Approximate values from a learned model for possibly hypothetical materials.

| formula | symmetry | method | static dielectric constant |
|---|---|---|---|
| K3Zn6BiW2O13 | Cm, monoclinic | ML-r2SCAN and r2SCAN+rVV10 | 13.5 |
| RaCaSrSbAs | Pm | ML-r2SCAN and r2SCAN+rVV10 | 15.6 |